Learned estimates of DFT results for known or invented materials (not calculations):

ML-r2SCAN run on O3SSr [Pnma] finished: mean sound velocity vm = 3.27 km/s
ML-r2SCAN run on C3HfTa3 [C2/m] finished: atomic volume = 12.8 Å3/atom